Rough figures, taken from calculations and perturbed at random.

This section concerns the La_Ca-F_i complex in CaF2 (Fm-3m, No. 225), whose binding energy E_b (neutral defects, positive = bound) in approximate HSE06 is 7.2 eV.
If you need the valence band lineup (AlSb measured from In0.1875Al0.8125As0.25Sb0.75) for the interface of aluminum antimonide with In0.1875Al0.8125As0.25Sb0.75 (substrate: InAs(001)), approximate HSE06 + spin-orbit coupling gives about 0.16 eV.
Here the energy at the top of the highest solute-atom jump for vacancy-mediated vanadium diffusion on the Rh sublattice in Rh (Fm-3m, No. 225, fcc) is given by approximate r2SCAN as about 1.25 eV.
For the ΔSBH for electrons for P at film void site 2 (neighbors Ti ×1, Ge ×3, Si ×3) in a-Ti0.33(Si,Ge)0.67/Si0.5Ge0.5 contact stack sample #4, the approximate HSE06 + spin-orbit coupling value is 0.04 eV.
For the three-dimensional migration energy of S_i migration in Al2O3 (R-3c, No. 167, corundum, -2 charge state), approximate HSE06 yields about 2.2 eV.
The approximate r2SCAN value of the three-dimensional migration energy for Ga migration by the vacancy mechanism in Ru (P63/mmc, hcp, on Ru's site, paired with a vacancy of Ru) is 2.43 eV.
Our approximate HSE06 estimate of the binding energy E_b (n-type limit, E_F = E_c, positive = bound) for the Al_Zn-V_Se complex in zinc-blende ZnSe (remark: the host may rearrange around Al_Zn–v_Se(-1)) is about 0.81 eV.
[approximate r2SCAN] The ΔE (interstitial in InP interior minus main interface site) for an interstitial fluorine atom at the interface of In0.5Al0.5As grown on (001)-oriented InP (at a coverage of 1.43 × 10¹⁴ atoms cm⁻²) is 0.58 eV.
The approximate r2SCAN result for the E_rel (lowest found at r = 4.77 Å, q = 0, zero at the nearest pair) of O on S's site next to Se on S's site in 2H-MoS2 (P63/mmc) is 0.32 eV.
Approximate r2SCAN (Ansatz, unrelaxed) puts the ΔSBH for electrons for S for Si in plane 3 (site 2, with 1 Ge and 3 Si as neighbours) at a contact of amorphous Ti0.33(Si,Ge)0.67 on Si0.5Ge0.5, sample 4 at about -0.2 eV.
Note that the approximate r2SCAN binding energy E_b (Te_P^{+1} + V_Ga^{-3} -> (Te_P–V_Ga)^{-2}, positive = bound) for Te on P's site next to a vacancy of Ga in zinc-blende GaP (F-43m) (remark: v_Ga can rearrange into a lower defect) is 2.20 eV.
